A fitted model's guesses for known or invented materials:

[ML-DFT (r2SCAN)] ZrRhSn in P6̄2m, no. 189: absorption of a small sphere in water (700 to 1350 nm) = 3.05 μm²/μm³
[ML-DFT (r2SCAN)] Ba2Ni4AsP3 in P-4m2: absorption of a small sphere in water (700 to 1350 nm) = 8.7 μm²/μm³
[ML-DFT (r2SCAN)] Pd₅AlSi₂ in I4/mmm, no. 139: absorption of a small sphere in water (700 to 1350 nm) = 5.56 μm²/μm³
[ML-DFT (r2SCAN)] Ra₂Ca₂Pt₄Au in P4̄m2, no. 115: absorption of a small sphere in water (700 to 1350 nm) = 6.61 μm²/μm³
[ML-DFT (r2SCAN)] Pr₅SbSn₄ in R3̄m, no. 166: absorption of a small sphere in water (700 to 1350 nm) = 5.76 μm²/μm³
[ML-DFT (r2SCAN)] La2Pd2BeAs in P-6m2: absorption of a small sphere in water (700 to 1350 nm) = 6.30 μm²/μm³
[ML-DFT (r2SCAN)] SrYCu₁₀ in Pmmm, no. 47: absorption of a small sphere in water (700 to 1350 nm) = 3.55 μm²/μm³
[ML-DFT (r2SCAN)] LaY₈ in Fmm2, no. 42: absorption of a small sphere in water (700 to 1350 nm) = 5.95 μm²/μm³
[ML-DFT (r2SCAN)] ZrSc12AlCo10 in P4/nmm: absorption of a small sphere in water (700 to 1350 nm) = 6.43 μm²/μm³
[ML-DFT (r2SCAN)] Rh₈GeSb₂ in Immm, no. 71: absorption of a small sphere in water (700 to 1350 nm) = 3.04 μm²/μm³
[ML-DFT (r2SCAN)] Y₃Cu₄Si₄ in Immm, no. 71: absorption of a small sphere in water (700 to 1350 nm) = 5.75 μm²/μm³
[ML-DFT (r2SCAN)] Pd₄Pt₂Co in C2/m, no. 12: absorption of a small sphere in water (700 to 1350 nm) = 2.58 μm²/μm³
[ML-DFT (r2SCAN)] Y₃Ni₂Ir in P4/mmm, no. 123: absorption of a small sphere in water (700 to 1350 nm) = 6.83 μm²/μm³
[ML-DFT (r2SCAN)] Sr2Y2SiSb3Ir15 in P-6m2: absorption of a small sphere in water (700 to 1350 nm) = 3.95 μm²/μm³
[ML-DFT (r2SCAN)] Y₂Ti₆Al₃Sn₂Os in Amm2, no. 38: absorption of a small sphere in water (700 to 1350 nm) = 4.77 μm²/μm³
[ML-DFT (r2SCAN)] Ti₆Ag₂IrPd₂ in Cmcm, no. 63: absorption of a small sphere in water (700 to 1350 nm) = 4.88 μm²/μm³